Estimated by a model fitted to DFT

1. Fd-3m PrMg2(111) on Fm-3m NbN(100): surrogate r2SCAN+rVV10 work of separation W_sep 2.13 J/m^2
2. orthorhombic NbB(001) covered by tetragonal IrO₂(110): surrogate r2SCAN+rVV10 work of separation W_sep 4.17 J/m^2
3. tetragonal Hf₃Si₂(110) covered by monoclinic Pd₅B₂(100): surrogate r2SCAN+rVV10 work of separation W_sep 4.19 J/m^2
4. I4/mmm TiAl3(101) on P63mc PbI2(0001) [4H polytype]: surrogate r2SCAN+rVV10 (remark: this method failed a lab check: work of separation) work of separation W_sep 0.88 J/m^2
5. film of Cr(110) on PtCoO₂(011̄2) (delafossite structure): surrogate r2SCAN+rVV10 (remark: this method has passed no lab check, and failed one on pairs that react) work of separation W_sep 3.7 J/m^2
6. hexagonal ZrNi₃(101̄1) covered by hexagonal Zn(101̄0): surrogate r2SCAN+rVV10 work of separation W_sep 3.7 J/m^2
7. film of Pt₃Sn(111) on Nb₂C(0001) (anti-CdI2 structure): surrogate r2SCAN+rVV10 (remark: this method has passed no lab check, and failed one on pairs that react) work of separation W_sep 4.78 J/m^2
8. tetragonal Ba₂Nb₅O₉(001) covered by hexagonal WN(101̄0): surrogate r2SCAN+rVV10 work of separation W_sep 2.53 J/m^2